Learned estimates of DFT results for materials that may not exist.

ThYSi$_2$ (No. 11) by ML-PBEsol → predicted band-gap energy 0.0 eV
Cr$_2$EuRbO$_8$ (No. 12) by ML-r2SCAN → predicted band-gap energy 0.6 eV